A fitted model's guesses (not calculations):

Q: What does ML-DFT-r2SCAN give for Ni2Pd7Te (space group P-3)?
A: The predicted energy band gap is 0.00 eV.

Task: estimate the ML-DFT-r2SCAN result for SrMg₃(P₂O₇)₂ (space group P2₁2₁2).
Answer: predicted energy band gap 6.09 eV